ML estimates.

SnU2O8 [P21/m] by ML-r2SCAN shifted to the HSE06 gap → predicted onset above band gap 0.231 eV
Li₇Tl₈CdRhPb₁₄Cl₄₈ [P2, monoclinic] by ML-r2SCAN shifted to the HSE06 gap + SOC → predicted onset above band gap 0.193 eV
Ca₂MoF₈ [P1̄, triclinic] by ML-r2SCAN+U+rVV10 shifted to the HSE06 gap → predicted onset above band gap 2.042 eV
V₃O₆(SbO₄) [P4̄m2, tetragonal] by ML-r2SCAN+rVV10 shifted to the HSE06 gap → predicted onset above band gap 0.346 eV
ordered NaI₀.₂Br₀.₈ [C2/m, monoclinic] by ML-r2SCAN+rVV10 shifted to the HSE06 gap → predicted onset above band gap 0.124 eV
Sr₄CoTi₂O₁₀ [Cmce, orthorhombic] by ML-r2SCAN+U shifted to the HSE06 gap → predicted onset above band gap 0.192 eV
Ac(SiN₂)Br [P2₁/m, monoclinic] by ML-r2SCAN shifted to the HSE06 gap → predicted onset above band gap 0.614 eV
Ba₆Hf₂ZrBe₃S₁₅ [Pmma, orthorhombic] by ML-r2SCAN+rVV10 shifted to the HSE06 gap → predicted onset above band gap 0.352 eV
K₄(H₃SbO₄)(HSO₄)₂(SO₄) [P1̄, triclinic] by ML-r2SCAN shifted to the HSE06 gap → predicted onset above band gap 0.438 eV
KRb₂IrCl₆ [R3̄, rhombohedral] by ML-r2SCAN+rVV10 shifted to the HSE06 gap → predicted onset above band gap 0.313 eV
CuInMgS [Cc, monoclinic] by ML-r2SCAN+rVV10 shifted to the HSE06 gap → predicted onset above band gap 0.411 eV
LaBi₃Se₆ [P4₁22, tetragonal] by ML-r2SCAN shifted to the HSE06 gap → predicted onset above band gap 0.250 eV
Fr₃RuF₆ [C2/m, monoclinic] by ML-r2SCAN shifted to the HSE06 gap → predicted onset above band gap 2.528 eV
Zn₃MnS₄ [P3m1, trigonal] by ML-r2SCAN+rVV10 shifted to the HSE06 gap → predicted onset above band gap 0.153 eV
HgAl₂Br₈ [C2/m, monoclinic] by ML-r2SCAN+rVV10 shifted to the HSE06 gap → predicted onset above band gap 0.175 eV
CoGaS₃ [Pnma, orthorhombic] by ML-r2SCAN shifted to the HSE06 gap → predicted onset above band gap 0.239 eV
Ba₂BiAsO₆ [Fm3̄m, cubic] by ML-r2SCAN+U shifted to the HSE06 gap → predicted onset above band gap 1.197 eV
Ag2SrCl4 [I-42d] by ML-r2SCAN shifted to the HSE06 gap → predicted onset above band gap 0.402 eV
C₇H₁₃ZrO₄ [Pc, monoclinic] by ML-r2SCAN+rVV10 shifted to the HSE06 gap → predicted onset above band gap 0.053 eV
Na3Al2In2Sb3 [P-3c1] by ML-r2SCAN+rVV10 shifted to the HSE06 gap → predicted onset above band gap 0.594 eV
Rb₂TlInBr₄ [P2/m, monoclinic] by ML-r2SCAN+rVV10 shifted to the HSE06 gap → predicted onset above band gap 0.165 eV
Ba₃IrO₅ [P4bm, tetragonal] by ML-r2SCAN shifted to the HSE06 gap → predicted onset above band gap 0.062 eV
RbNbH₂Br₈ [P1̄, triclinic] by ML-r2SCAN+rVV10 shifted to the HSE06 gap → predicted onset above band gap 0.091 eV
LiCsTcF₆ [P3̄1c, trigonal] by ML-r2SCAN shifted to the HSE06 gap → predicted onset above band gap 0.368 eV
RbTlSnS3 [C2/m] by ML-r2SCAN+rVV10 shifted to the HSE06 gap → predicted onset above band gap 0.247 eV
ordered Cs₀.₈K₀.₂H [R3̄m, rhombohedral] by ML-r2SCAN+rVV10 shifted to the HSE06 gap → predicted onset above band gap 0.054 eV
Ra₂SrCaI₄F₄ [R3̄m, rhombohedral] by ML-r2SCAN shifted to the HSE06 gap + SOC → predicted onset above band gap 0.230 eV
LaPbVO₆ [P3, trigonal] by ML-r2SCAN shifted to the HSE06 gap → predicted onset above band gap 0.218 eV
Rb8OBr3F3 [R-3m] by ML-r2SCAN+rVV10 shifted to the HSE06 gap → predicted onset above band gap 0.428 eV
CsTaO₃ [P1̄, triclinic] by ML-r2SCAN shifted to the HSE06 gap → predicted onset above band gap 0.172 eV
Sr₂MoO₅ [P222₁, orthorhombic] by ML-r2SCAN shifted to the HSE06 gap → predicted onset above band gap 0.111 eV
LaLu₁₅O₁₆Se₈ [Cm, monoclinic] by ML-r2SCAN+U shifted to the HSE06 gap → predicted onset above band gap 0.416 eV